ML-r2SCAN shifted to the HSE06 gap predicts that BaMg2O3 in Immm has a RI (long-wavelength limit) of 1.83. ML-r2SCAN+rVV10 shifted to the HSE06 gap predicts that barium zirconium selenide in Pnma has a long-wavelength birefringence of 0.158. ML-r2SCAN meta-GGA predicts that YRhAu2 in Pbcm has a spectral width of the indefinite-permittivity range of 0.000 eV. ML-r2SCAN+rVV10 gives InAsGe in Pm a Pugh ratio (K/G) of 1.73. ML-r2SCAN meta-GGA gives Y2Ti5B4P3 in P2_12_12_1 an interband part of Im ε(ω) at a photon energy of 1.5 eV of 19.8. ML-r2SCAN with HSE06 band edges predicts that a TiAl2/Si(110) Schottky contact, with As segregation (remark: this method failed a lab check) has a p-type Schottky barrier of 0.85 eV. ML-r2SCAN meta-GGA gives MoPd14Si in Pmmm a min(E_non-FM) − EFM of 0 meV per magnetic atom. ML-r2SCAN meta-GGA gives FePdP in Pnma an rms electron group velocity at EF of 2.19 ×10⁵ m/s. ML-r2SCAN meta-GGA predicts that La2InN in R3m has a Q_LSP (−ε′/ε″) at 633 nm of 0.20. ML-r2SCAN meta-GGA gives Nb3O8 in Pmma an interband part of Im ε(ω) at a photon energy of 2 eV of 0.504. ML-r2SCAN+rVV10 predicts that NbYS4 in Pm has an estimated direct-gap volume deformation potential aV of 2.25 eV. ML-r2SCAN+rVV10 gives Ba4IrBr3 in P2/c an interband part of Im ε(ω) at a photon energy of 1.5 eV of 2.66. ML-r2SCAN meta-GGA predicts that Bi2FeTa3O12 in Pc has an average ħω_LO of 65.0 meV. ML-r2SCAN meta-GGA gives Hf12Ni10Sn8Ge9 in Pmmm a VLT (10 nm film) of 21.8 %. ML-r2SCAN meta-GGA predicts that Ti8Ge2N in C2/m (remark: probably metallic, and in good metals electrons carry most of the heat) has a minimum lattice contribution to the thermal conductivity of 1.25 W/(m·K). ML-r2SCAN meta-GGA gives Al11O15N in P1 a DOS effective mass md* of the conduction band of 0.39 mₑ. ML-r2SCAN meta-GGA predicts that HfZn2Ga2 in Cmcm has a vl of 4.66 km/s. ML-r2SCAN meta-GGA gives Zn2AlO2C in Cmc21 (at 300 K) a heat-capacity-weighted anharmonic linewidth-to-frequency ratio in percent of 1.38. ML-r2SCAN+U predicts that Mn3SnO8 in Cmc2_1 has an elastic modulus c66 of 79.9 GPa. ML-r2SCAN meta-GGA predicts that Sn5C4O in Immm has a cohesive energy per atom of 4.75 eV per atom. ML-r2SCAN meta-GGA predicts that TmFe3Si2 in Pmmn has a (ρλ)_max (worst transport axis) of 30.0 ×10⁻¹⁶ Ω m². ML-r2SCAN+rVV10 gives YInSe in P3m1 a reflectivity (650 nm) of 51.9 %. ML-r2SCAN meta-GGA predicts that BaLaZn in I4mm has a spectral width of the indefinite-permittivity range of 0.000 eV. ML-r2SCAN meta-GGA predicts that TiV in Pm-3m has a TD of 365 K. ML-r2SCAN meta-GGA predicts that InTi3Sb2 in P6_3/mmc has a volume-normalised absorption cross-section of a small spherical particle in water over 700–1350 nm of 5.17 μm²/μm³. ML-r2SCAN meta-GGA gives Tl2MgRh3O8 in P6_3/mmc a SOC-corrected cohesive energy of 4.26 eV per atom. ML-r2SCAN shifted to the HSE06 gap predicts that Mg2GaPN4 in I-4 has a Δn at 589 nm of 0.030. ML-r2SCAN meta-GGA predicts that a neutral Ca vacancy in Ca3Ru2O7 in I4/mmm (Ca-rich) has a ΔM_net of 1.82 μ_B. ML-r2SCAN meta-GGA predicts that Mn6Tc6C7 in P-31m has an interband part of Im ε(ω) at a photon energy of 5 eV of 12.2. ML-r2SCAN+rVV10 predicts that Zn3Se3S in P2_1/m has a minimum lattice contribution to the thermal conductivity of 0.578 W/(m·K). ML-r2SCAN meta-GGA predicts that RbPdNp2Se4 in Cmcm has a magnetisation μ0M of 0.381 T. ML-r2SCAN+rVV10 predicts that La3ScTe5 in P6_3/mcm has an elastic modulus c12 of 38 GPa.